Q: What does an ML model of a dielectric-dependent hybrid + SOC give for the β-Ga₂O₃/β-AlGaO₃ heterojunction, (−201) orientation, at the in-plane lattice constant of β-Al₁.₂₅Ga₀.₇₅O₃ (remark: this method failed a lab check)?
A: The electron barrier from the first layer into the second is 0.9 eV.

Task: estimate the ML model of a dielectric-dependent hybrid + SOC result for the BaZr₀.₅Sn₀.₅O₃/Ba₀.₅Sr₀.₅HfO₃ heterojunction, (001) orientation, at the in-plane lattice constant of BaSn₀.₅Ge₀.₅O₃ (remark: this method failed a lab check).
Answer: electron barrier from the first layer into the second -0.6 eV

Task: estimate the ML model of a dielectric-dependent hybrid + SOC result for the AgTaO₃/NaNb₀.₇₅Sb₀.₂₅O₃ heterojunction, (001) orientation, at the in-plane lattice constant of BiAlO₃ (remark: this method failed a lab check).
Answer: electron barrier from the first layer into the second -0.3 eV

Task: estimate the ML model of a dielectric-dependent hybrid + SOC result for the β-Al₁.₅In₀.₅O₃/β-Al₀.₇₅Y₀.₂₅GaO₃ heterojunction, (001) orientation, at the in-plane lattice constant of β-Al₀.₅Ga₁.₅O₃ (remark: this method failed a lab check).
Answer: electron barrier from the first layer into the second 0.1 eV

Q: What does an ML model of a dielectric-dependent hybrid + SOC give for the BaZr₀.₂₅Ti₀.₇₅O₃/SrZr₀.₇₅Hf₀.₂₅O₃ heterojunction, (001) orientation, at the in-plane lattice constant of Ca₀.₅Pb₀.₅HfO₃ (remark: this method failed a lab check)?
A: The electron barrier from the first layer into the second is 2.0 eV.

Q: What does an ML model of a dielectric-dependent hybrid + SOC give for the LaAlO₃/Ba₀.₅Sr₀.₅Sn₀.₅Ti₀.₅O₃ heterojunction, (001) orientation, at the in-plane lattice constant of SrTiO₃ (remark: this method failed a lab check)?
A: The electron barrier from the first layer into the second is -0.4 eV.

Q: What does an ML model of a dielectric-dependent hybrid + SOC give for the Ba₀.₅Sr₀.₅ZrO₃/Ba₀.₅Pb₀.₅SnO₃ heterojunction, (001) orientation, at the in-plane lattice constant of KTa₀.₅Sb₀.₅O₃ (remark: this method failed a lab check)?
A: The electron barrier from the first layer into the second is -1.9 eV.

Q: What does an ML model of a dielectric-dependent hybrid + SOC give for the β-In₀.₂₅Ga₁.₇₅O₃/β-Al₀.₂₅In₀.₂₅Ga₁.₅O₃ heterojunction, (−201) orientation, at the in-plane lattice constant of β-Al₁.₂₅In₀.₅Ga₀.₂₅O₃ (remark: this method failed a lab check)?
A: The electron barrier from the first layer into the second is 0.1 eV.